# Neural-network predictions for materials that may not exist

* Pd4V3(1 0 1) slab (space group I4/mmm, #139): ML-r²SCAN work function Φ 4.2 eV
* CdSiAs2 (space group I-42d), interstitial Si: ML-HSE06 (remark: further charges may be stable) (0/+) defect level above the top of the valence band 0.8 eV
* KBiSnS3 (space group P2_1/m, #11), point defect S_K: ML-r²SCAN+rVV10 with HSE06 band edges (remark: further charges may be stable) (-/0) defect level above the top of the valence band 0.5 eV
* Ba6Ag5In(1 1 0) slab (space group Immm, #71): ML-r²SCAN work function Φ 2.4 eV
* MnRuTeO6(1 0 0) slab (space group P4_2nm, #102): ML-r²SCAN+rVV10 ionization potential (IP) 6.2 eV
* a-Hf18.3Al8.8Si6.7Ba1.4O64.7: ML-r²SCAN with HSE06's shift (remark: a learned potential made the glass; this method failed a lab check) estimated Tauc optical gap 5.8 eV
* Na2UF6(1 1 2) slab (space group Immm, #71), from the bulk band edges: ML-HSE06 ionization potential (IP) 7.3 eV
* MoCdTeO6 bilayer: ML-r²SCAN+rVV10 (remark: this method failed a lab check) energy per unit area required to separate the layers 0.55 J/m2
* amorphous HfO1.71N0.19 deposited on Ga2AsP: ML-r²SCAN with hybrid band edges (remark: a learned potential made the glass; this method failed a lab check) conduction band discontinuity (Hf1O1.71N0.19 relative to Ga2AsP) 1.5 eV
* amorphous Zn43Sn32W14Hf11 oxide: ML-r²SCAN+rVV10 (remark: a learned potential made the glass) tensile modulus 102 GPa
* Nb2OF5 (space group I4/mmm): ML-r²SCAN estimated E_gap 0.0 eV
* indium titanate (In2TiO5) (space group Cmcm, #63), at 300 kelvin: ML-r²SCAN isotope-pure lattice thermal conductivity (LTC) 6 W m-1 K-1
* Be5CO5(1 0 0) slab (space group Imm2, #44): ML-r²SCAN+rVV10 ionization potential (IP) 5.3 eV
* V7WO16(0 1 0) slab (space group Cm, #8): ML-r²SCAN+U surface formation energy 1.0 J/m2
* Mg3Se2 (space group R32), (10-11) surface: ML-r²SCAN adsorption energy of CH3 calculated with the r²SCAN functional 0.3 eV
* amorphous germanium-antimony-tellurium (23 at.% Ge, 32 at.% Sb and 45 at.% Te): ML-r²SCAN with HSE06's shift (remark: a learned potential made the glass; this method failed a lab check) estimated Tauc optical gap 0.4 eV